orthorhombic K2S3(100) on a SnSe(100) (Pnma) substrate | ML-r²SCAN+rVV10 with HSE06 band edges | valence band offset E_v(K2S3) − E_v(SnSe): -1.00 eV
P4/nmm LaCuOS(101) on P3221 SiO2(01-11), fit 3 | ML-r²SCAN+rVV10 with HSE06 band edges | valence band offset E_v(LaCuOS) − E_v(SiO2): 4.03 eV
mullite-type Bi2Al4O9(010) on a cubic Rb2S(110) substrate, lattice match 3 | ML-r²SCAN+rVV10 with HSE06 band edges | valence band offset E_v(Bi2Al4O9) − E_v(Rb2S): -1.65 eV
orthorhombic Si2N2O(110) on a cubic BaSnO3(100) substrate | ML-r²SCAN+rVV10 with HSE06 band edges | valence band offset E_v(Si2N2O) − E_v(BaSnO3): 0.76 eV
monoclinic As2Te3(001) on an orthorhombic AlInN2(100) [wurtzite (11-20)] substrate | ML-r²SCAN+rVV10 with HSE06 band edges | valence band offset E_v(As2Te3) − E_v(AlInN2): 1.35 eV
Fm-3m BaF2(111) on I4/mmm Ba2ZrO4(001) | ML-r²SCAN+rVV10 with HSE06 band edges | valence band offset E_v(BaF2) − E_v(Ba2ZrO4): -3.71 eV
orthorhombic MoO3(100) on an orthorhombic SrBi2Ta2O9(100) substrate | ML-r²SCAN+rVV10 with HSE06 band edges | valence band offset E_v(MoO3) − E_v(SrBi2Ta2O9): -1.29 eV
hexagonal Si3N4(10-10) on an α-BaCu2S2(001) substrate | ML-r²SCAN+rVV10 with HSE06 band edges | valence band offset E_v(Si3N4) − E_v(BaCu2S2): -1.61 eV
Fm-3m CaF2(110) on Cmcm Ta3N5(110) | ML-r²SCAN+rVV10 with HSE06 band edges | valence band offset E_v(CaF2) − E_v(Ta3N5): -4.56 eV
P-4m2 Ga2AsP(100) [zincblende (110)] on Pnma Ca2Ge(100) | ML-r²SCAN+rVV10 with HSE06 band edges | valence band offset E_v(Ga2AsP) − E_v(Ca2Ge): -0.54 eV
orthorhombic LaAsTe(001) on an orthorhombic CsCuO(100) substrate | ML-r²SCAN+rVV10 with HSE06 band edges | valence band offset E_v(LaAsTe) − E_v(CsCuO): 1.04 eV
orthorhombic RuSb2(010) on a cubic BaZrO3(110) substrate, lattice match 2 | ML-r²SCAN+rVV10 with HSE06 band edges | valence band offset E_v(RuSb2) − E_v(BaZrO3): 2.74 eV
mullite-type Bi2Al4O9(010) on an anti-bixbyite Mg3P2(110) substrate | ML-r²SCAN+rVV10 with HSE06 band edges | valence band offset E_v(Bi2Al4O9) − E_v(Mg3P2): -2.03 eV
cubic RuSi(100) on a rhombohedral Ga2O3(0001) substrate | ML-r²SCAN+rVV10 with HSE06 band edges | valence band offset E_v(RuSi) − E_v(Ga2O3): 3.17 eV
rhombohedral KPrO2(0001) on an orthorhombic ZnSiN2(010) substrate | ML-r²SCAN+rVV10 with HSE06 band edges (remark: 4f levels left out) | valence band offset E_v(KPrO2) − E_v(ZnSiN2): 3.05 eV
cubic ZnGa2O4(110) on a tetragonal NbO2(101) substrate | ML-r²SCAN+rVV10 with HSE06 band edges | valence band offset E_v(ZnGa2O4) − E_v(NbO2): -2.90 eV
hexagonal Li3P(0001) on an ε-GaSe(0001) substrate | ML-r²SCAN+rVV10 with HSE06 band edges | valence band offset E_v(Li3P) − E_v(GaSe): 1.41 eV
Fm-3m CaF2(111) on P43212 ZnP2(001) | ML-r²SCAN+rVV10 with HSE06 band edges | valence band offset E_v(CaF2) − E_v(ZnP2): -5.12 eV
P-3m1 BaMg2As2(0001) on Pm-3m BaSnO3(110) | ML-r²SCAN+rVV10 with HSE06 band edges | valence band offset E_v(BaMg2As2) − E_v(BaSnO3): 2.80 eV
monoclinic Nb2O5(100) on a cubic SrTiO3(110) substrate | ML-r²SCAN+rVV10 with HSE06 band edges | valence band offset E_v(Nb2O5) − E_v(SrTiO3): -0.27 eV
Fm-3m BaSe(100) on Cmc21 Zn2PN3(100) | ML-r²SCAN+rVV10 with HSE06 band edges | valence band offset E_v(BaSe) − E_v(Zn2PN3): 0.36 eV
pyrochlore Ca2Ta2O7(110) on a tetragonal AlGaAs2(100) [zincblende (110)] substrate, lattice match 2 | ML-r²SCAN+rVV10 with HSE06 band edges | valence band offset E_v(Ca2Ta2O7) − E_v(AlGaAs2): -2.06 eV
Cmcm Al2TiO5(010) on Fm-3m BaF2(111) | ML-r²SCAN+rVV10 with HSE06 band edges | valence band offset E_v(Al2TiO5) − E_v(BaF2): 1.94 eV
P63/mmc MoS2(0001) on I-42d CuGaS2(110) | ML-r²SCAN+rVV10 with HSE06 band edges | valence band offset E_v(MoS2) − E_v(CuGaS2): 0.31 eV